{"compound": "AgAsO3", "space_group": "Fd-3m", "method": "ML-r²SCAN", "predicted min. direct gap [eV]": 0.63}
{"compound": "TeH6N2OS", "space_group": "P21/c", "method": "ML-r2SCAN with spin–orbit coupling", "r²SCAN bandgap including SOC [eV]": 2.92}